Estimates, from a fitted model

For each compound: ML-estimated band gap [eV]; ML-estimated total thermal conductivity [W m⁻¹ K⁻¹]
NaSbReO6 is 2.8 3.77
Eu$_2$CuGe$_4$O$_{12}$ is 3.4 3.51
RbH$_3$(GeO$_3$)$_2$ is 5.1 1.81
Sn$_{0.98}$In$_{0.02}$Se$_2$ is 1.1 4.73
CsLuCdSe$_3$ is 2.5 0.82
CsBi$_{0.6}$O$_{0.4}$P$_2$S$_6$ is 2.3 0.59
Cs$_2$GdNa$_3$Te$_4$ is 2.5 0.68
Rb$_{0.4}$K$_{0.6}$F is 10.2 2.25